a-Te-Se-Sb-Ge (12 at.% Se, 9 at.% Sb and 9 at.% Ge, balance Te) by ML-HSE06 (remark: a learned potential made the glass) → predicted bandgap energy with band tails omitted 1.3 eV
C₃H₉N₉O (P2₁), (111) surface, from the bulk band edges by ML-HSE06 → VBM depth below vacuum 7.0 eV
Hg₂YBTe₄ (I4̄) by ML-r2SCAN (remark: without LO-TO splitting) → highest phonon wavenumber at q = 0 (without LO–TO splitting) 542 cm-1
BeAg₂GeS₄ (I4̄), Sb(Ge) by ML-HSE06 (remark: further charges may be stable) → charge-state transition level (0/+) referenced to the VBM 1.5 eV